Estimates for ideal, clean interfaces

| Formula | Functional | Remark | Result |
|---|---|---|---|
| Fe (110) in contact with N-terminated Ti3AlN (111) (antiperovskite type) | surrogate r²SCAN+rVV10 | this method has passed no lab check, and failed one on pairs that react | reversible work per unit area to separate the interface into two free surfaces 4.01 J m⁻² |
| cubic AlSb (110) with a tetragonal AgGaSe2 (101) overlayer | surrogate r²SCAN+rVV10 | - | work per unit area to separate the interface into two free surfaces 0.74 J m⁻² |